Neural-network predictions for real and hypothetical materials (not simulated directly).

[ML-r2SCAN+rVV10] LaCd(111) with a Ni3N(10-11) overlayer (remark: this method failed a lab check): work of interfacial separation = 3.65 J m-2
[ML-r2SCAN meta-GGA] (101)-oriented Ca2Si5N8 surface (P21), from the bulk band edges: IP = 5.27 eV